Values estimated by a neural network (not simulated directly):

ML-r2SCAN, quasi-harmonic to first order gives ScNb7Cr16C12 [P4mm] a direction-averaged linear expansion coefficient α_L(300 K) computed with the r2SCAN functional of 6 ppm/°C.

ML-r2SCAN, quasi-harmonic to first order gives SrFeSi [R3] a direction-averaged linear expansion coefficient α_L(300 K) computed with the r2SCAN functional of 12 ppm/°C.

ML-DFT-r2SCAN gives CoPd [Pnma] a mean linear CTE at 300 K of 14 ppm/°C.

ML-r2SCAN, quasi-harmonic to first order gives Y4Cu2O9 [P63/mmc] a direction-averaged linear expansion coefficient α_L(300 K) computed with the r2SCAN functional of 7 ppm/°C.

ML-DFT-r2SCAN predicts that GaTe21As15 [P1] has a mean linear CTE at 300 K of 16 ppm/°C.

ML-r2SCAN, quasi-harmonic to first order gives EuHf10Ni3Sb7 [P-31m] a direction-averaged linear expansion coefficient α_L(300 K) computed with the r2SCAN functional of 10 ppm/°C.

ML-DFT-r2SCAN gives Co2CrSi Heusler alloy a mean linear CTE at 300 K of 8 ppm/°C.

ML-r2SCAN, quasi-harmonic to first order gives Mn6Ga [R-3m] a direction-averaged linear expansion coefficient α_L(300 K) computed with the r2SCAN functional of 17 ppm/°C.